{"compound": "Mg3Si4O10(OH)2 bilayer", "method": "ML-r2SCAN+rVV10", "remark": "this method failed a lab check", "interlayer separation energy [J/m^2]": 0.247}
{"compound": "Li2WSe4 bilayer", "method": "ML-r2SCAN+rVV10", "remark": "this method failed a lab check", "interlayer separation energy [J/m^2]": 0.205}
{"compound": "bilayer CuTe2I", "method": "ML-r2SCAN+rVV10", "remark": "this method failed a lab check", "interlayer separation energy [J/m^2]": 0.301}
{"compound": "bilayer In2Si4O11", "method": "ML-r2SCAN+rVV10", "remark": "this method failed a lab check", "interlayer separation energy [J/m^2]": 0.312}